## Hf8N17Sn2Ti9 (P-1, #2)
ML-r2SCAN results
resistivity ρ at 300 K: 65 μΩ-cm

## GeO4Pt (P-421m, #113)
ML-HSE06 results
E_form: -1.11 eV atom⁻¹

## As2Ge2Ru (P21, #4)
ML-r2SCAN+rVV10 results
incompressibility: 122 GPa

## Al2As3K3 (P21/m, #11), Ni substituting for Al, at the chemical potential limit most favorable to the defect
ML-r2SCAN+rVV10 with HSE06 band edges results
remark: further charges may be stable
defect formation energy with E_F halfway between the VBM and CBM: 0.92 eV

## H2HgZr2 (I4/mmm, #139)
ML-r2SCAN results
estimated bandgap energy: 0.00 eV

## Ca8SeTl (Cmcm, #63)
ML-r2SCAN+rVV10 results
E_form: -0.53 eV atom⁻¹

## C13H11BrO2S (P-1, #2)
ML-r2SCAN results
remark: without LO-TO splitting
highest-frequency Γ mode without LO–TO splitting: 3106 cm-1

## Ge2ON2 (110) grown on YCrO3 (001)
ML-r2SCAN+rVV10 with HSE06 band edges results
VBO (Ge2ON2 − YCrO3): -0.74 eV

## amorphous Al80Si10Hf7Ta3 oxide
ML-r2SCAN+rVV10 results
remark: a learned potential made the glass
modulus of elasticity: 149 GPa

## Hg2Pd3Pt (Cmmm), (151) surface
ML-r2SCAN results
work function φ: 4.78 eV

## Zn2Te (I4/mmm)
ML-PBEsol results
incompressibility: 49.1 GPa

## Cs3CoI5 (Pnma)
ML-r2SCAN+U results
electron effective mass m*: 34 m_e

## Rh (111) on a WSi2 (110) substrate
ML-r2SCAN+rVV10 results
remark: this method failed a lab check
interfacial work of separation: 5.23 J/m²

## ordered Sn0.75Ge0.25Te (R3m, #160)
ML-r2SCAN+rVV10 results
average linear thermal expansion coefficient at room temperature: 14.4 ppm/°C

## (Si3Cs6O)(Cl2) (C2/c)
ML-r2SCAN+rVV10 results
m_h*: 5.6 m_e

## cubic CsPbBr3 (100) grown on SnSe (100) [Pnma]
ML-r2SCAN+rVV10 with HSE06 band edges results
VBO (CsPbBr3 − SnSe): -0.05 eV

## S5SiY2 (P21/c, #14)
ML-r2SCAN results
E_form: -1.80 eV atom⁻¹

## PdCu3Zn6 (P21/m)
ML-r2SCAN results
resistivity ρ at 300 K: 7.2 μΩ-cm

## NH4FeBr3 (P1), at 300 K
ML-r2SCAN results
lattice thermal conductivity κ_pure of isotopically pure material: 1.07 W/m·K

## CaO (Fm-3m, #225), H interstitial, at the chemical potential limit most favorable to the defect
ML-r2SCAN with HSE06 band edges results
remark: further charges may be stable
defect formation energy with E_F halfway between the VBM and CBM: 1.73 eV

## Bi3NbO7 (C2221, #20), H interstitial
an ML model of the study of a defect (r2SCAN, against HSE06's band edges, with one trapped carrier's self-interaction removed) results
remark: further charges may be stable
defect formation enthalpy at mid-gap E_F under the growth conditions most favourable to the defect: 0.29 eV

## amorphous tantalum silicon yttrium oxynitride (Si/(Ta+Si+Y) = 0.33, Y/(Ta+Si+Y) = 0.22, N/(N+O) = 0.23)
ML-HSE06 results
remark: a learned potential made the glass
estimated gap with tail states: 3.79 eV

## amorphous Co0.63Fe0.25B0.12
ML-r2SCAN results
remark: a learned potential made the glass
ΔE_form: 0.05 eV atom⁻¹

## amorphous Si0.64Y0.25B0.11O1.82
ML-r2SCAN+rVV10 results
remark: a learned potential made the glass
ΔE_form: -3.14 eV atom⁻¹

## K2Mg3P4Si (C222, #21), P self-interstitial
ML-HSE06 results
remark: further charges may be stable
trap level E_t − E_v (+1/0): 0.90 eV

## AcAl3MgO7 (Cmm2, #35), neutral Ac-site vacancy, Ac-rich regime
ML-r2SCAN results
formation enthalpy: 14.91 eV

## KTa0.25Nb0.75O3/K0.5Na0.5NbO3 heterojunction (substrate: SrSnO3(001))
an ML model of a dielectric-dependent hybrid with spin–orbit coupling results
remark: this method failed a lab check
CBO (K0.5Na0.5NbO3 − KTa0.25Nb0.75O3): 0.00 eV

## HgSe(0001) (R3m, #160)
ML-r2SCAN+rVV10 results
E_surf: 0.21 J/m²

## CuLaSeSrTe2 (Cmcm, #63), Se-site vacancy, at the chemical potential limit most favorable to the defect
ML-r2SCAN+rVV10 with HSE06 band edges results
remark: further charges may be stable
defect formation energy with E_F halfway between the VBM and CBM: 2.84 eV

## F5NiRb (Pna21, #33), temperature: 300
ML-r2SCAN results
average lattice thermal conductivity κ_L at room temperature without isotope scattering (Boltzmann transport equation, r2SCAN): 0.70 W/m·K

## Tm (P63/mmc, #194), titanium dissolved at low concentration
ML-r2SCAN results
enthalpy of solution from the pure element: 0.68 eV

## MgRh2Se4(111) (Fd-3m, #227)
ML-r2SCAN+rVV10 results
E_surf: 1.08 J/m²